Rough figures, taken from calculations and perturbed at random.

Q: What is the approximate hybrid DFT (HSE06) transition level below conduction band (+4/+2) for a pair made of Sn on the Zn site and Sn on the Zn site in wurtzite zinc oxide (remark: Sn_Zn–Sn_Zn(+4) may not be converged)? A: 1.23 eV.
For reference, the approximate hybrid DFT (HSE06) binding energy (positive if they attract) (F_O(0) + P_Si(+1) → F_O–P_Si(+1)) for a pair made of F on the O site and P on the Si site in sinoite (disilicon dinitride oxide) (remark: the host may rearrange around F_O(0)) is 1.12 eV.
Evaluating the valence offset (film less substrate) for P63mc CdS(11-20) on F-43m LiZnN(100) with approximate r2SCAN+rVV10 with HSE06 band edges gives about -1.93 eV.
For Hg0.4375Mg0.5625S0.75Se0.25/HgxCd1−xS (x = 0.1875), strained to Hg0.0625Cd0.9375S (110), we find the approximate HSE06 + SOC electron barrier from the first layer into the second to be about -0.44 eV.
[approximate DFT (r2SCAN)] The transition level above valence band (+2/+1) for a pair made of B on the C site and a F interstitial defect in 4H-silicon carbide (P63mc) is about -0.63 eV.
For reference, the approximate hybrid DFT (HSE06) metastable transition level below conduction band (+2/+1) for Hf on Al's site next to interstitial H in θ-Al2O3 (C2/m) is about 2.16 eV.
The approximate DFT (r2SCAN) value of the segregation energy (from the interior of Si0.25Ge0.75) for As in place of Ge or Si at the interface of Ge on Si0.25Ge0.75(001) (0.79×10¹⁴ per cm²) (remark: the alloy is an ordered stand-in) is about 0.01 eV.
Density functional theory with approximate r2SCAN (VASP, relaxed) puts the shift of the electron barrier for substitutional In on Ge site 4 of plane 3, with 2 Ge and 2 Si nearest neighbors, in sample 1 of an amorphous Ti0.50(Si,Ge)0.50 contact to Si0.5Ge0.5 at about 0.44 eV.
Approximate hybrid DFT (HSE06) predicts the segregation energy (from the interior of Si) for the Na interstitial at the interface between Si0.75Ge0.25 and the Si(110) substrate (1.19×10¹⁴ per cm²) (remark: the alloy is an ordered stand-in) to be -0.13 eV.
The predicted binding energy (positive if they attract) (Fermi level at the conduction band's bottom) for a pair made of Hf on the Zr site and Ta on the Zr site in monoclinic zirconia, using approximate hybrid DFT (HSE06), is 0.0 eV.
Based on approximate DFT (r2SCAN), the segregation energy (from the interior of Si) for Cl as an interstitial at the interface of Si on Si0.75Ge0.25(001) (0.83×10¹⁴ per cm²) (remark: the alloy is an ordered stand-in) is estimated at about -0.07 eV.
For PdSi on 6H-SiC(000-1) (remark: this method failed its lab check), the approximate r2SCAN with HSE06 band edges electron barrier is about 1.5 eV.
Question: For tetragonal CoPt(100) on trigonal Sb2Te(0001), what is the work of separation in approximate r2SCAN+rVV10? Answer: about 1.74 J/m².
Estimated top of the highest hop in which the guest moves for vacancy-mediated Si diffusion on the Ga sublattice in wurtzite gallium nitride (P63mc, q = -2) (approximate DFT (r2SCAN)): about 3.75 eV.
We consider the Co Σ5(310) grain boundary with Si at interstitial site 1, for which the approximate r2SCAN (Ansatz) segregation energy per defect is about -0.26 eV.
With the approximate DFT (r2SCAN) functional, the segregation energy (from the interior of Si) for the Ge/Si(110) heterojunction with B on an interfacial Ge or Si site (1.59×10¹⁴ per cm²) works out to about -0.4 eV.
